Estimated by a model fitted to DFT

At the ML-estimated r²SCAN+rVV10 level, hexagonal TaGe2(0001) on tetragonal Mo5Si3(110) shows a work of separation of 3.86 J/m².

According to ML-estimated r²SCAN+rVV10, hexagonal Ti2AlC(0001) on cubic PtSn2(111) has a work of separation of 2.91 J/m².

At the ML-estimated r²SCAN+rVV10 level, cubic SrHg(100) on tetragonal Pt2Si(100) shows a work of separation of 2.55 J/m².

At the ML-estimated r²SCAN+rVV10 level, C2/c GdNbO4(110) on R-3m MgAl2Se4(0001) shows a work of separation of 0.35 J/m².